1. tetragonal Al3In5Ba2 (space group P-4m2): ML-r²SCAN resistivity–mean free path product along the worst axis 96 ×10⁻¹⁶ Ω m²
2. Sc8Si3PSe4 (space group R-3m): ML-r²SCAN resistivity–mean free path product along the worst axis 37.1 ×10⁻¹⁶ Ω m²
3. trigonal Bi4CuS7 (space group P-3m1): ML-r2SCAN+rVV10 resistivity–mean free path product along the worst axis 196 ×10⁻¹⁶ Ω m²
4. tetragonal Bi11In8Sr4 (space group I4/mmm): ML-r2SCAN+rVV10 resistivity–mean free path product along the worst axis 98 ×10⁻¹⁶ Ω m²
5. monoclinic Al2Au4Si (space group P2_1/m): ML-r²SCAN resistivity–mean free path product along the worst axis 22.3 ×10⁻¹⁶ Ω m²
6. monoclinic Zn2LiMn8 (space group Cm): ML-r²SCAN resistivity–mean free path product along the worst axis 51 ×10⁻¹⁶ Ω m²
7. Mn2Zn9Hg3B4W (space group Immm): ML-r²SCAN resistivity–mean free path product along the worst axis 61 ×10⁻¹⁶ Ω m²
8. orthorhombic Cu5MgHf2Y3Ge4 (space group Amm2): ML-r²SCAN resistivity–mean free path product along the worst axis 54 ×10⁻¹⁶ Ω m²
9. hexagonal Bi2ZrMo3Sc3 (space group P-62m): ML-r²SCAN resistivity–mean free path product along the worst axis 56 ×10⁻¹⁶ Ω m²
10. orthorhombic CuRhCr2 (space group Pmm2): ML-r²SCAN resistivity–mean free path product along the worst axis 30.4 ×10⁻¹⁶ Ω m²
11. orthorhombic GaSi2 (space group Cmmm): ML-r²SCAN resistivity–mean free path product along the worst axis 80 ×10⁻¹⁶ Ω m²
12. orthorhombic Os4Pd3Sc2 (space group Cmce): ML-r²SCAN resistivity–mean free path product along the worst axis 25.3 ×10⁻¹⁶ Ω m²
13. Hf3CTe3 (space group P21/m): ML-r²SCAN resistivity–mean free path product along the worst axis 192 ×10⁻¹⁶ Ω m²
14. hexagonal Hg4Na6Cs (space group P-6m2): ML-r²SCAN resistivity–mean free path product along the worst axis 49.4 ×10⁻¹⁶ Ω m²
15. trigonal Mg2ZnSi2PdPt10 (space group P-3m1): ML-r²SCAN resistivity–mean free path product along the worst axis 23.9 ×10⁻¹⁶ Ω m²
16. monoclinic Ti5HfN5 (space group C2/m): ML-r²SCAN resistivity–mean free path product along the worst axis 17.5 ×10⁻¹⁶ Ω m²
17. TiNiN2 (space group P4/nmm): ML-r²SCAN resistivity–mean free path product along the worst axis 91 ×10⁻¹⁶ Ω m²
18. orthorhombic SbPt (space group Cmcm): ML-r²SCAN resistivity–mean free path product along the worst axis 12.7 ×10⁻¹⁶ Ω m²
19. monoclinic Al2Ni8Nb (space group C2/m): ML-r²SCAN resistivity–mean free path product along the worst axis 19.1 ×10⁻¹⁶ Ω m²
20. tetragonal Pt4MnAl (space group P4/mmm): ML-r²SCAN resistivity–mean free path product along the worst axis 23.9 ×10⁻¹⁶ Ω m²
21. rhombohedral Pd9HfMg2 (space group R-3m): ML-r²SCAN resistivity–mean free path product along the worst axis 17.7 ×10⁻¹⁶ Ω m²
22. monoclinic GaTi3Ca3 (space group C2/m): ML-r²SCAN resistivity–mean free path product along the worst axis 94 ×10⁻¹⁶ Ω m²
23. tetragonal Ga2Fe3 (space group P4/mbm): ML-r²SCAN resistivity–mean free path product along the worst axis 16.7 ×10⁻¹⁶ Ω m²
24. trigonal BiSn2In2 (space group P-3m1): ML-r2SCAN+rVV10 resistivity–mean free path product along the worst axis 11.0 ×10⁻¹⁶ Ω m²
25. tetragonal YW6N (space group P4/mmm): ML-r²SCAN resistivity–mean free path product along the worst axis 21.3 ×10⁻¹⁶ Ω m²
26. rhombohedral AuAg5Zn10Zr2Hf4Ca2 (space group R3): ML-r²SCAN resistivity–mean free path product along the worst axis 41.4 ×10⁻¹⁶ Ω m²
27. tetragonal Au4ScSm2Si3 (space group P-4m2): ML-r²SCAN resistivity–mean free path product along the worst axis 36.9 ×10⁻¹⁶ Ω m²
28. tetragonal LiRhZn2 (space group P4/mmm): ML-r²SCAN resistivity–mean free path product along the worst axis 14.7 ×10⁻¹⁶ Ω m²
29. tetragonal Al4Zn3Ba2Ge (space group P-4m2): ML-r²SCAN resistivity–mean free path product along the worst axis 49.1 ×10⁻¹⁶ Ω m²
30. monoclinic Sn2CuMg2 (space group C2/m): ML-r²SCAN resistivity–mean free path product along the worst axis 23.6 ×10⁻¹⁶ Ω m²
31. orthorhombic Sn4Zn2Cu2LaCa2 (space group Immm): ML-r²SCAN resistivity–mean free path product along the worst axis 60 ×10⁻¹⁶ Ω m²
32. hexagonal Al2Ni3La (space group P6/mmm): ML-r²SCAN resistivity–mean free path product along the worst axis 22.6 ×10⁻¹⁶ Ω m²